ML-HSE06 + SOC predicts that the AlAs–InP heterointerface (substrate: AlAs(001)) (remark: this method failed a lab check) has a hole barrier from the first layer into the second of -0.2 eV.